These calculated values have been blurred a little, so none is exact.

Next is Be in place of Al or Ga at the interface of AlN on GaN(0001) (2.85×10¹⁴ per cm²), where approximate r2SCAN meta-GGA puts the energy of segregation to the interface from within GaN at about -0.1 eV.
For the three-dimensional migration energy of Ga migration by the interstitial mechanism in InP (F-43m, zinc-blende, charge +3), approximate HSE06 hybrid DFT yields about 1.99 eV.
In the case of a defect pair of a substitutional In impurity and a substitutional P impurity in diamond cubic Si (No. 227), the pairing energy for neutral defects (positive = bound) from approximate HSE06 hybrid DFT is 2.2 eV.
According to approximate r²SCAN+rVV10 with HSE06 band edges, the CBO (In2Se3-oct relative to MoS2) for a vertical In2Se3-oct/MoS2 heterostructure of monolayers equals -1.05 eV.
The migration energy for two-dimensional diffusion in the (0 0 1) plane obtained with approximate r2SCAN meta-GGA for Mg migration by the interstitial mechanism in ZnO (P63mc, wurtzite, charge +2) is 0.74 eV.
For a defect pair of Al replacing Zr and Mg replacing Hf in HfZrO4 (No. 7, modeled as an ordered alloy) (remark: the host may rearrange around Al_Zr–Mg_Hf(-1); Al_Zr–Mg_Hf can rearrange into a lower defect), approximate r2SCAN meta-GGA gives the ε(−1/−3) − Ev as 0.44 eV.
In the case of crystalline NiW/a-Al2O3, with 7 O/nm² at the interface (remark: a learned potential made the glass; doubtful), the p-SBH from approximate r²SCAN with HSE06 band edges is about 2.9 eV.
The predicted migration energy for two-dimensional diffusion in the (0 0 1) plane for Ca migration by the interstitial mechanism in BeO (P63mc, wurtzite, charge +2) (remark: r2SCAN's barrier changed by +0.30 eV from the smaller supercell to the larger, so it may not be converged in the cell's size), using approximate r2SCAN meta-GGA, is about 2.0 eV.
Using approximate r²SCAN (Ansatz, on VASP's structure), we find that the segregation energy E_seg from the bulk for substitutional S on Ge site 3 (4 Ti and 3 Si neighbors) in the amorphous Ti0.50(Si,Ge)0.50 contact film on Si0.5Ge0.5 (wide sample 3) is about -2.36 eV.
The energy of segregation to the interface from within InAs obtained with approximate HSE06 hybrid DFT for Cu as an interstitial at the interface of InAs on GaSb(001) (1.33×10¹⁴ per cm²) is 0.02 eV.
Applied to Ge on Al's site next to Sc on Al's site in wurtzite AlN (P63mc), approximate HSE06 hybrid DFT gives the metastable Ec − ε(0/−1) as 1.68 eV.
For the migration barrier Em in the [1 0 0] direction of Ga_i migration in ordered ferroelectric HfZrO4 (+1 charge state), approximate HSE06 hybrid DFT yields about 1.80 eV.
This section concerns the interface of Si0.5Ge0.5 grown on (001) germanium (remark: the alloy is an ordered stand-in), whose CBO (Si0.5Ge0.5 relative to Ge) in approximate HSE06 hybrid DFT is -0.18 eV.
With exchange and correlation described by approximate r²SCAN+rVV10 with HSE06 band edges, the VBO (CuScO2 relative to CuPN2) for P63/mmc CuScO2(10-10) on I-42d CuPN2(110) is about 0.0 eV.
